Fe3Cd on amorphous HfO2 by ML-DFT (r2SCAN) (remark: a learned potential made the glass) => ideal work of separation with unrelaxed surfaces 0.7 J m⁻²
MgVSiO4 [#63] by ML-DFT (r2SCAN) => effective hole mass 11 mₑ